These calculated values have been blurred a little, so none is exact

{"formula": "rutile tin dioxide", "sg": "P4₂/mnm, tetragonal", "case": "Sb–Al complex (Sb_Sn–Al_Sn)", "xc": "approximate HSE06 hybrid DFT", "binding energy (positive if they attract) (Al_Sn(0) + Sb_Sn(+1) → Al_Sn–Sb_Sn(+1)) [eV]": -0.04}
{"formula": "CuAu-I ordered InGaAs₂", "case": "Si–Be complex (Si_Ga–Be_Ga), an ordered alloy", "xc": "approximate HSE06 hybrid DFT", "remark": "Be_Ga–Si_Ga(0) can rearrange into a lower defect", "binding energy (positive if they attract) (Be_Ga(-1) + Si_Ga(+1) → Be_Ga–Si_Ga(0)) [eV]": -0.08}
{"formula": "CaF2", "sg": "Fm-3m", "case": "Y on Ca's site next to interstitial H", "xc": "approximate HSE06 hybrid DFT", "remark": "Y_Ca–H_i(+2) is lower with its parts further apart", "transition level above valence band (+2/0) [eV]": 5.69}
{"formula": "aluminum nitride", "case": "Ge–Ge complex (Ge_Al–Ge_Al)", "xc": "approximate HSE06 hybrid DFT", "binding energy (positive if they attract) (Ge_Al(+1) + Ge_Al(+1) → Ge_Al–Ge_Al(+2)) [eV]": -0.61}
{"formula": "beta-gallium oxide", "case": "O–In complex (Oᵢ–In_Ga)", "xc": "approximate HSE06 hybrid DFT", "transition level above valence band (+1/0) [eV]": 1.27}
{"formula": "monoclinic HZO", "sg": "Pc, monoclinic", "case": "Ti–Al complex (Ti_Hf–Al_Zr), an ordered alloy", "xc": "approximate HSE06 hybrid DFT", "binding energy (positive if they attract) (Al_Zr(-1) + Ti_Hf(-2) → Al_Zr–Ti_Hf(-3)) [eV]": -0.01}
{"formula": "monoclinic IGZO", "sg": "P2/m, monoclinic", "case": "F–Si complex (Fᵢ–Si_Ga), an ordered alloy", "xc": "approximate HSE06 hybrid DFT", "remark": "Si_Ga–F_i(+2) can rearrange into a lower defect; Si_Ga–F_i can rearrange into a lower defect; the host may rearrange around Si_Ga–F_i(+2); F_i(+1) can rearrange into a lower defect; F_i can rearrange into a lower defect", "binding energy (positive if they attract) (Si_Ga(+1) + F_i(+1) → Si_Ga–F_i(+2)) [eV]": -0.51}
{"formula": "cubic boron nitride", "sg": "F4̄3m, cubic", "case": "vacancy–Be complex (V_N–Be_B)", "xc": "approximate HSE06 hybrid DFT", "remark": "v_N can rearrange into a lower defect", "binding energy (positive if they attract) (Be_B(-1) + v_N(+3) → Be_B–v_N(+2)) [eV]": 2.22}
{"formula": "ZrSiO4", "sg": "I41/amd", "case": "Al on Si's site next to P on Si's site", "xc": "approximate HSE06 hybrid DFT", "binding energy (positive if they attract) (Al_Si(-1) + P_Si(+1) → Al_Si–P_Si(0)) [eV]": -0.02}
{"formula": "silicon", "case": "Sn–C complex (Sn_Si–C_Si)", "xc": "approximate HSE06 hybrid DFT", "binding energy (positive if they attract) (C_Si(0) + Sn_Si(0) → C_Si–Sn_Si(0)) [eV]": -0.23}
{"formula": "c-indium oxide", "case": "H–W complex (Hᵢ–W_In)", "xc": "approximate HSE06 hybrid DFT", "transition level above valence band (+4/+3) [eV]": 2.11}
{"formula": "wurtzite GaN", "sg": "P63mc", "case": "In on Ga's site next to a vacancy of Ga", "xc": "approximate HSE06 hybrid DFT", "remark": "In_Ga–v_Ga(+1) can rearrange into a lower defect; In_Ga–v_Ga can rearrange into a lower defect", "binding energy (positive if they attract) (In_Ga(0) + v_Ga(+1) → In_Ga–v_Ga(+1)) [eV]": -0.13}
{"formula": "monoclinic hafnium oxide", "sg": "P2₁/c, monoclinic", "case": "Ti–S complex (Ti_Hf–S_O)", "xc": "approximate HSE06 hybrid DFT", "remark": "S_O–Ti_Hf(+6) may not be converged; the host may rearrange around S_O–Ti_Hf(+6)", "transition level below conduction band (+6/+4) [eV]": 5.1}
{"formula": "4H-silicon carbide", "case": "O–C complex (Oᵢ–C_Si)", "xc": "approximate HSE06 hybrid DFT", "remark": "C_Si–O_i(+3) can rearrange into a lower defect; the host may rearrange around C_Si–O_i(+3); C_Si–O_i can rearrange into a lower defect", "binding energy (positive if they attract) (C_Si(0) + O_i(+1) + 2 h⁺ → C_Si–O_i(+3)) [eV]": 2.19}
{"formula": "zinc oxide", "case": "Li–Li complex (Li_Zn–Li_Zn)", "xc": "approximate HSE06 hybrid DFT", "transition level below conduction band (-1/-2) [eV]": 1.5}
{"formula": "MgO", "sg": "Fm-3m", "case": "F on O's site next to N on O's site", "xc": "approximate HSE06 hybrid DFT", "remark": "F_O–N_O(+4) may not be converged", "transition level below conduction band (+4/+2) [eV]": 6.54}